Surrogate-model predictions

formula & symmetry & system & theory & result \\
\hline
HfO2 & Pca21 & interstitial Fe next to interstitial O & surrogate DFT-HSE06 & pair binding energy ((Fe$_{\mathrm{i}}$–O$_{\mathrm{i}}$)$^{4+}$ formed from Fe$_{\mathrm{i}}^{4+}$ + O$_{\mathrm{i}}^{0}$, isolated defects minus complex) 0.32 eV \\
sapphire (alumina) & - & complex formed by a Sb substitutional on Al and a Ca substitutional on Al & ML-DFT-HSE06 & pair binding energy ((Ca$_{\mathrm{Al}}$–Sb$_{\mathrm{Al}}$)$^{3+}$ formed from Ca$_{\mathrm{Al}}^{+}$ + Sb$_{\mathrm{Al}}^{2+}$, isolated defects minus complex) -0.15 eV \\
3C-silicon carbide & - & complex formed by K at an interstitial site and a Sn substitutional on C & ML-predicted DFT-HSE06 & pair binding energy (neutral pair from neutral constituents, isolated defects minus complex) 0.32 eV \\
gallium nitride (GaN) & - & complex formed by a missing Ga atom and a Si substitutional on N & ML-estimated DFT-HSE06 & pair binding energy ((Si$_{\mathrm{N}}$–V$_{\mathrm{Ga}}$)$^{0}$ formed from Si$_{\mathrm{N}}^{0}$ + V$_{\mathrm{Ga}}^{0}$, isolated defects minus complex) 4.69 eV \\
baddeleyite (zirconia) & - & complex formed by vanadium at an interstitial site and a B substitutional on Zr & ML-predicted DFT-HSE06 & pair binding energy ((B$_{\mathrm{Zr}}$–vanadium$_{\mathrm{i}}$)$^{4+}$ formed from B$_{\mathrm{Zr}}^{+}$ + vanadium$_{\mathrm{i}}^{3+}$, isolated defects minus complex) 1.35 eV \\
zinc telluride (ZnTe) & - & complex formed by an In substitutional on Zn and a C substitutional on Te & estimated DFT-HSE06 & pair binding energy (neutral pair from neutral constituents, isolated defects minus complex) 2.58 eV \\
low quartz (silica) & - & complex formed by Na at an interstitial site and a missing O atom & surrogate DFT-HSE06 & pair binding energy ((V$_{\mathrm{O}}$–Na$_{\mathrm{i}}$)$^{3+}$ formed from V$_{\mathrm{O}}^{2+}$ + Na$_{\mathrm{i}}^{+}$, isolated defects minus complex) -1.63 eV \\
diamond cubic Si & Fd-3m & Cu on Si's site next to interstitial O & ML-predicted DFT-HSE06 & pair binding energy ((Cu$_{\mathrm{Si}}$–O$_{\mathrm{i}}$)$^{-}$ formed from Cu$_{\mathrm{Si}}^{-}$ + O$_{\mathrm{i}}^{0}$, isolated defects minus complex) 0.6 eV \\
2H-molybdenum disulfide & - & complex formed by Mn at an interstitial site and Cr at an interstitial site & estimated DFT-HSE06 & pair binding energy (neutral pair from neutral constituents, isolated defects minus complex) 0.77 eV \\
bixbyite In2O3 & Ia-3 & Zr on In's site next to interstitial C & ML-estimated DFT-HSE06 & pair binding energy ((Zr$_{\mathrm{In}}$–C$_{\mathrm{i}}$)$^{+}$ formed from Zr$_{\mathrm{In}}^{+}$ + C$_{\mathrm{i}}^{0}$, isolated defects minus complex) 0.33 eV \\